Neural-network predictions for possibly hypothetical materials (not first-principles results):

Calculations on GaIn2Ni2 (P-3m1) with ML-HSE06 yield an estimated bandgap of 0.00 eV. Calculations on trigonal GeO2(10-10) grown on AgInSe2(110) with ML-r2SCAN+rVV10 (remark: this method failed a lab check) yield a separation work of 1.32 J/m². With ML-r2SCAN, we obtain for Pd4MnBa3Se4 (R32) a static dielectric constant of 20.0. With ML-HSE06, we obtain for a SnO(100) slab (P212121) (from the bulk band edges) a valence band maximum below the vacuum level of 4.97 eV. With ML-r2SCAN+rVV10, we obtain for CsK2PtO2 (Pnnm) a hole effective mass mh* of 11.8 m₀. Calculations on Hg0.125Zn0.875S0.1875Se0.8125/ZnSe0.9375Te0.0625 on GaAs(001) with ML-HSE06 with spin–orbit coupling (remark: this method failed a lab check) yield a ΔEv (Hg0.125Zn0.875S0.1875Se0.8125 relative to ZnSe0.9375Te0.0625) of -0.12 eV. Calculations on a Ga16Fe5NiN16S6(001) slab (C2) with ML-r2SCAN yield a work function of 5.03 eV. With ML-r2SCAN+rVV10, we obtain for Na2HgS2 (Ibam) an estimated bandgap of 1.96 eV.